Task: estimate the ML-r2SCAN+rVV10 result for vanadium pentoxide (001) on a zinc silicate (21-31) substrate (remark: this method failed a lab check).
Answer: work of separation W_sep 0.43 J/m²

Q: What does ML-r2SCAN+rVV10 give for Cu3Al(001) on a zinc silicon arsenide (110) substrate (remark: this method failed a lab check)?
A: The work of separation W_sep is 1.47 J/m².

Task: estimate the ML-r2SCAN+rVV10 result for strontium metatantalate (100) on a tetragonal molybdenum dioxide (001) substrate (remark: this method failed a lab check).
Answer: work of separation W_sep 1.61 J/m²

Q: What does ML-r2SCAN+rVV10 give for rhombohedral indium monoselenide (0001) on a copper indium sulfide (101) substrate (remark: this method failed a lab check)?
A: The work of separation W_sep is 0.21 J/m².

Task: estimate the ML-r2SCAN+rVV10 result for Y3TaO7(100) on a Sr3SiO(010) substrate (remark: this method failed a lab check).
Answer: work of separation W_sep 1.79 J/m²

Q: What does ML-r2SCAN+rVV10 give for Im-3m Mo(100) on P-4m2 AlGaAs2(100) [zincblende (110)] (remark: this method failed a lab check)?
A: The work of separation W_sep is 3.03 J/m².

Q: What does ML-r2SCAN+rVV10 give for neodymium oxychloride (001) on a TiIr3(100) substrate (remark: this method failed a lab check)?
A: The work of separation W_sep is 1.29 J/m².

Q: What does ML-r2SCAN+rVV10 give for manganese antimonide (10-11) on an YNiSb(100) substrate (remark: this method failed a lab check)?
A: The work of separation W_sep is 2.04 J/m².

Task: estimate the ML-r2SCAN+rVV10 result for silver gallium telluride (110) on a SiGe(110) substrate (remark: this method failed a lab check).
Answer: work of separation W_sep 1.38 J/m²

Task: estimate the ML-r2SCAN+rVV10 result for aluminum diboride (0001) on a neodymium nitride (100) substrate (remark: this method failed a lab check).
Answer: work of separation W_sep 1.79 J/m²

Q: What does ML-r2SCAN+rVV10 give for Pm-3m Sr3BiN(110) on Pa-3 FeS2(100) (remark: this method failed a lab check)?
A: The work of separation W_sep is 0.80 J/m².

Task: estimate the ML-r2SCAN+rVV10 result for silicon(110) on a tetragonal yttrium disilicide (101) substrate (remark: this method failed a lab check).
Answer: work of separation W_sep 2.09 J/m²

Task: estimate the ML-r2SCAN+rVV10 result for zinc diphosphide (001) on a Ca3VN3(100) substrate (remark: this method failed a lab check).
Answer: work of separation W_sep 1.12 J/m²

Task: estimate the ML-r2SCAN+rVV10 result for iridium(110) on an aluminum nitride (0001)A substrate (remark: this method failed a lab check).
Answer: work of separation W_sep 3.77 J/m²

Task: estimate the ML-r2SCAN+rVV10 result for cubic lead titanate (100) on a cesium lead chloride (110) substrate (remark: this method failed a lab check).
Answer: work of separation W_sep 0.61 J/m²

Q: What does ML-r2SCAN+rVV10 give for Fm-3m NiSi2(110) on I4/mmm Sr3Ti2O7(001) (remark: this method failed a lab check)?
A: The work of separation W_sep is 0.84 J/m².

Task: estimate the ML-r2SCAN+rVV10 result for SrN2O6(110) on a hexagonal molybdenum ditelluride (0001) substrate (remark: this method failed a lab check).
Answer: work of separation W_sep 0.18 J/m²

Task: estimate the ML-r2SCAN+rVV10 result for MgCu2(100) on a tantalum carbide (100) substrate (remark: this method failed a lab check).
Answer: work of separation W_sep 2.23 J/m²

Task: estimate the ML-r2SCAN+rVV10 result for Im-3m Li(110) on Pna21 ZnSiN2(010) (remark: this method failed a lab check).
Answer: work of separation W_sep 2.07 J/m²

Q: What does ML-r2SCAN+rVV10 give for zirconium silicate (100) on a cubic zirconia(111) substrate (remark: this method failed a lab check)?
A: The work of separation W_sep is 1.82 J/m².

Q: What does ML-r2SCAN+rVV10 give for lanthanum oxychloride (001) on an iron diselenide (010) substrate (remark: this method failed a lab check)?
A: The work of separation W_sep is 0.36 J/m².

Q: What does ML-r2SCAN+rVV10 give for Fm-3m Pd(100) on P21/c SrBiO3(10-1) (remark: this method failed a lab check)?
A: The work of separation W_sep is 1.92 J/m².

Q: What does ML-r2SCAN+rVV10 give for neodymium monosulfide (100) on a hexagonal cobalt(0001) substrate (remark: this method failed a lab check)?
A: The work of separation W_sep is 2.05 J/m².

Task: estimate the ML-r2SCAN+rVV10 result for ZrNi3(10-11) on an indium oxide (110) substrate (remark: this method failed a lab check).
Answer: work of separation W_sep 3.18 J/m²

Task: estimate the ML-r2SCAN+rVV10 result for Pm-3m TbZn(110) on Fm-3m Ir(111), fit 3 (remark: this method failed a lab check).
Answer: work of separation W_sep 4.32 J/m²

Task: estimate the ML-r2SCAN+rVV10 result for Ba3Nb2O8(0001) on a hafnium disulfide (0001) substrate (remark: this method failed a lab check).
Answer: work of separation W_sep 0.28 J/m²

Q: What does ML-r2SCAN+rVV10 give for lithium oxide (111) on a tin monosulfide (100) substrate (remark: this method failed a lab check)?
A: The work of separation W_sep is 0.39 J/m².

Task: estimate the ML-r2SCAN+rVV10 result for LaRh(001) on a lanthanum oxyselenide (01-11) substrate (remark: this method failed a lab check).
Answer: work of separation W_sep 1.16 J/m²

Task: estimate the ML-r2SCAN+rVV10 result for rubidium fluoride (100) on a thallium indium disulfide (0001) substrate (remark: this method failed a lab check).
Answer: work of separation W_sep 0.17 J/m²

Q: What does ML-r2SCAN+rVV10 give for cubic cadmium selenide (110) on a LaLiO2(01-12) (R-3m) substrate (remark: this method failed a lab check)?
A: The work of separation W_sep is 0.61 J/m².

Task: estimate the ML-r2SCAN+rVV10 result for lithium oxide (111) on a copper dialuminide (101) substrate, fit 3 (remark: this method failed a lab check).
Answer: work of separation W_sep 0.78 J/m²

Q: What does ML-r2SCAN+rVV10 give for CuBSe2(101) on a zinc oxide (10-10) substrate (remark: this method failed a lab check)?
A: The work of separation W_sep is 1.00 J/m².